Output of a DFT surrogate

[ML-r²SCAN+rVV10] tetragonal Ba4GeP4 (space group P4_2/nmc): electron effective mass m* = 0.7 mₑ